Wherever a method is named below, the value is a machine-learned estimate of what it would give, not a calculation or measurement. Some random noise has been added.

If you need the solute segregation energy (energy with the dopant at its preferred interface site less that with it in the semiconductor) for TaNi3 (relaxed from COD 1522612) on Si(100) with Zn occupying one Si site at the interface (remark: an idealized interface), estimated DFT (r2SCAN) gives -1.52 eV.
The estimated DFT (r2SCAN) best-site segregation energy (interface minus semiconductor interior) for Al at a site normally held by Si located at the Si(100)/Pt boundary (remark: an idealized interface) is about -1.7 eV.
With the estimated DFT (r2SCAN) functional, the segregation energy (dopant energy at the best interface site minus that inside the semiconductor) for the Al_Si substitutional defect at the Si(111) face beneath a layer of Ti3Ga (relaxed from COD 1523233) (remark: an idealized interface) works out to -1.5 eV.
Within the estimated DFT (r2SCAN) approximation, the interface segregation energy (lowest-energy interface site minus semiconductor bulk site) for substitutional Se on the Si site in the interfacial region of Ni5Ga3/Si(100) (remark: an idealized interface) takes the value -1.5 eV.
The segregation energy (energy change on moving the dopant from inside the semiconductor to its most stable interface site) obtained with estimated DFT (r2SCAN) for the Fe3Si (D03)/Si(111) heterointerface hosting the Ni interstitial (remark: an idealized interface) is -2.5 eV.
Method: estimated DFT (r2SCAN); property: minimum segregation energy (interface minus semiconductor interior, at the most favourable site); structure: Sb occupying one Si site in the interfacial region of La5Si3 (relaxed from COD 1531377)/Si(100) (remark: an idealized interface); value: -1.40 eV.
For Li at an interstitial site at the Ge(111) face beneath a layer of Ti2Pd (remark: an idealized interface), the interface segregation energy (lowest-energy interface site minus semiconductor bulk site) at the estimated DFT (r2SCAN) level of theory is about -0.5 eV.
The estimated DFT (r2SCAN) data give the segregation energy (negative when the best interface site is more stable than a site inside the semiconductor) for one Hf atom in an interstitial position at the Y/Si(100) interface (remark: an idealized interface) as about -1.8 eV.
The solute segregation energy (energy with the dopant at its preferred interface site less that with it in the semiconductor) for an interface between V3Si (A15) and SiGe(100) containing one B atom in an interstitial position (remark: an idealized interface), according to estimated DFT (r2SCAN), is about -3.6 eV.
Property: interface segregation energy; system: the Ti interstitial at the boundary between Si(100) and a film of NbCrN (remark: an idealized interface); estimated DFT (r2SCAN) value: -2.6 eV.
In the estimated DFT (r2SCAN) description of a single H interstitial at the plane of contact between ZrGe2 and Si(100) (remark: an idealized interface), the dopant segregation energy (positive if the dopant prefers the semiconductor interior to every interface site) is -1.22 eV.
For Ru at an interstitial site at the buried interface of LaSn3-covered Si(110) (remark: an idealized interface), the segregation energy (minimum dopant energy over interface sites minus its energy within the semiconductor) expected from estimated DFT (r2SCAN) is -2.0 eV.
Estimated DFT (r2SCAN) | an interstitial H atom at the plane of contact between Ni2Si and Ge(110) (remark: an idealized interface) | segregation energy (final minus initial energy as the dopant leaves the semiconductor interior for the best interface site) | -0.97 eV
Applied to the Bi-on-Si substitution at the interface between Zr5Si3 (Mn5Si3 type) and Si(111) (remark: an idealized interface), estimated DFT (r2SCAN) gives the segregation energy (minimum dopant energy over interface sites minus its energy within the semiconductor) as about -0.6 eV.
The estimated DFT (r2SCAN) value of the bulk-to-interface segregation energy for Ge on the Si sublattice at the interface of Si(111) with an overlayer of Hf5Ge3 (remark: an idealized interface) is -0.3 eV.
When a single Bi atom replacing Si at the Si(100) face beneath a layer of Nb (remark: an idealized interface) is treated with estimated DFT (r2SCAN), the segregation energy (energy change on moving the dopant from inside the semiconductor to its most stable interface site) is about -1.17 eV.
